Properties predicted by machine learning for known or invented materials (not calculations):

At the ML-r2SCAN+rVV10 level, HfSe [Pmmn] shows a bulk modulus (K) of 76 GPa.
According to ML-r²SCAN, Zn₈Zr₃Sc [Cm] has a bulk modulus (K) of 105 GPa.
According to ML-r²SCAN, TaB2Ge [I4/mmm] has a bulk modulus (K) of 221 GPa.
At the ML-r²SCAN level, RhCoZn4Ge2 [C2] shows a bulk modulus (K) of 119 GPa.
At the ML-r²SCAN level, Mn2Ag3Ir [Pmmm] shows a bulk modulus (K) of 122 GPa.
According to ML-r²SCAN, In₂SrGe [P4/mmm] has a bulk modulus (K) of 43 GPa.
At the ML-r²SCAN level, In₂Zn₄Nb₈Sr [P3m1] shows a bulk modulus (K) of 101 GPa.
According to ML-r²SCAN, NiRh₂ [C2/c] has a bulk modulus (K) of 250 GPa.
According to ML-r²SCAN, InCu₂Ge₃ [P-4m2] has a bulk modulus (K) of 83 GPa.
According to ML-r²SCAN, V3MoIn2C2 [P3m1] has a bulk modulus (K) of 165 GPa.
According to ML-r2SCAN+rVV10, Rb2HgTe2 [Ibam] has a bulk modulus (K) of 17 GPa.
At the ML-r²SCAN level, AgCdZnS [Fm-3m] shows a bulk modulus (K) of 72 GPa.
At the ML-r²SCAN level, Nb8TaPd3 [P4/mmm] shows a bulk modulus (K) of 187 GPa.
At the ML-r²SCAN level, Y4Ga2Ti5 [P2/m] shows a bulk modulus (K) of 69 GPa.
At the ML-r²SCAN level, MnRuNiY [F-43m] shows a bulk modulus (K) of 126 GPa.
At the ML-r2SCAN+rVV10 level, SnSe [P-3m1] shows a bulk modulus (K) of 28 GPa.
According to ML-r²SCAN, Pd₂AgCuMgLa₂ [P3m1] has a bulk modulus (K) of 70 GPa.
At the ML-r²SCAN level, ZnVTi₂C [P4/mmm] shows a bulk modulus (K) of 166 GPa.
According to ML-r2SCAN+rVV10, Y₆Gd₂As₅ [Fm-3] has a bulk modulus (K) of 71 GPa.
According to ML-r²SCAN, ZnIn4Ag2Au [Fm-3m] has a bulk modulus (K) of 69 GPa.
At the ML-r²SCAN level, Ag2Pd3Bi [Cmmm] shows a bulk modulus (K) of 123 GPa.
At the ML-r²SCAN level, Ca₂B₂O₈ [P-1] shows a bulk modulus (K) of 74 GPa.
At the ML-r²SCAN level, Ga₄Fe₄Hf₃ [Immm] shows a bulk modulus (K) of 135 GPa.
At the ML-r2SCAN+U level, GeCaF₄ [Pmn2₁] shows a bulk modulus (K) of 35 GPa.